Task: estimate the ML-PBEsol with spin–orbit coupling result for Sc2PTe (P63/mmc).
Answer: phonon-limited resistivity at 300 K 24.2 μΩ cm

Task: estimate the ML-r2SCAN result for a (112) slab of MnPt12Ti3 (#123).
Answer: surface energy 2.02 J/m2